Estimated by a model fitted to DFT

the Y$_2$Si$_2$O$_7$ (110) (thortveitite type)–Ir (001) interface was studied in estimated r2SCAN+rVV10 (remark: this method failed a lab check: a work of adhesion's change between two substrates), where its work of separation (WoS) equals 1.43 J/m².
Within estimated r2SCAN+rVV10, the Al$_2$O$_3$ (11$\bar{2}$0) (corundum structure)–CuZn (110) interface (remark: this method failed a lab check: a work of adhesion's change between two substrates) is found to have a work of separation (WoS) of 0.99 J/m².
Pm-3m ThTe(110) on P42/mnm Bi2MgO6(110) was studied in estimated r2SCAN+rVV10 (remark: this method failed a lab check: work of separation), where its work of interfacial separation equals 7.13 J/m².
Within estimated r2SCAN+rVV10, P41212 TeO2(110) on R-3m RbTmS2(0001) is found to have a work of interfacial separation of 0.86 J/m².